Learned estimates of DFT results:

Crystal	Symmetry	Case	Method	Remark	Result
TcZr on a-Al2O3, with 4.5 interfacial O atoms per nm²	-	-	ML-r2SCAN	a learned potential made the glass	rigid work of separation 3.0 J/m^2
orthorhombic IrFeCoGe (iridium iron cobalt germanide)	Imm2, no. 44	(132) face	ML-r2SCAN	-	γ_surf 1.7 J/m^2
amorphous 65.5TiO2–17Al2O3–17.5HfO2 (mol%)	-	-	ML-r2SCAN+rVV10	a learned potential made the glass	formation energy -3.3 eV per atom
Sr0.5Pb0.5SnO3/La0.5Y0.5InO3 on K0.5Ag0.5NbO3(001)	-	-	an ML model of a dielectric-dependent hybrid + SOC	this method failed a lab check	electron barrier from Sr0.5Pb0.5SnO3 into La0.5Y0.5InO3 1.2 eV
hexagonal Rb6NbP4 (rubidium niobium phosphide)	P63mc, no. 186	-	ML-r2SCAN+rVV10	-	ΔEf -0.6 eV per atom
KSb3O4Cl2	Amm2	-	ML-r2SCAN	-	electron effective mass 0.6 m₀
In3GaO6	R-3	C on O's site	ML-r2SCAN with HSE06 band edges	further charges may be stable	acceptor ionization energy (-1/0) 2.7 eV
cubic MgNbF6 (magnesium niobium fluoride)	Fm-3m, no. 225	(110) face, from the bulk band edges	ML-HSE06	-	ionization potential (IP) 6.3 eV